compound  symmetry  method  density-of-states mass md* for holes [m0]
Sr4Li4La3YS12  Cmcm  ML-r2SCAN  2.18
LiTaTeO6  P42nm  ML-r2SCAN+U  2.73